amorphous Si52Ta41Al7 oxide by ML-r²SCAN (remark: a learned potential made the glass) → estimated energy gap including band tails 3.89 eV
a-SiAsSe (atomic ratio Si:As:Se = 7:26:67) by ML-HSE06 (remark: a learned potential made the glass) → estimated band gap Eg excluding band-tail states 2.34 eV
a-GaSiAsSe (atomic ratio Ga:Si:As:Se = 11:10:7:72) by ML-HSE06 (remark: a learned potential made the glass) → estimated band gap Eg excluding band-tail states 2.19 eV
a-GeSiSe (atomic ratio Ge:Si:Se = 19:13:68) by ML-r2SCAN+D3 (remark: a learned potential made the glass) → estimated band gap Eg excluding band-tail states 1.85 eV
amorphous Sr42As30Y28 oxynitride with 10% N by ML-r²SCAN (remark: a learned potential made the glass) → estimated energy gap including band tails 3.15 eV
amorphous Si67Mg33 oxynitride with 34% N by ML-r²SCAN (remark: a learned potential made the glass) → estimated energy gap including band tails 3.38 eV
a-Sr13.6Ta11.8Si10.4O64.1 by ML-r²SCAN (remark: a learned potential made the glass) → estimated energy gap including band tails 4.05 eV
amorphous Si97Ti3 oxide by ML-r²SCAN (remark: a learned potential made the glass) → estimated energy gap including band tails 4.50 eV